Machine-learning estimates for possibly hypothetical materials:

We ran ML-r²SCAN on the (110) surface of ScPd2As2 in I4/mmm and found that its work function φ is 4.4 eV.
When glassy ZrO$_{2}$-La$_{2}$O$_{3}$-Ta$_{2}$O$_{5}$ (21.4 mol% La$_{2}$O$_{3}$ and 4.4 mol% Ta$_{2}$O$_{5}$, balance ZrO$_{2}$) is calculated with ML-r2SCAN with HSE06's shift (remark: a learned potential made the glass; this method failed a lab check), the predicted Tauc band gap is 5.1 eV.